Estimates, from a fitted model

Each compound, then its ML-estimated energy of formation [eV atom⁻¹]
LiCuO2: -1.30
I$_{6}$IrK$_{2}$: -0.83
Ba$_{2}$NbP$_{3}$: -1.08
VSb2P3: -0.21
Au$_{3}$Pd$_{5}$: -0.06
GeHfPbS$_{6}$: -0.85
Br$_{3}$Eu: -2.03
H$_{2}$MgMo$_{2}$O$_{8}$: -1.98
RhSb$_{4}$: -0.27
Si$_{3}$Sr: -0.29
Ca$_{2}$Co$_{17}$: -0.03
PtSi$_{2}$: -0.44
Mo$_{1.957}$Ti$_{0.103}$S$_{3}$: -0.85
Ca$_{2.17}$Sn$_{4.99}$Pd$_{1.91}$Au$_{0.93}$: -0.65
CuBr3O2: -0.26
H$_{2}$MoO$_{4}$: -1.53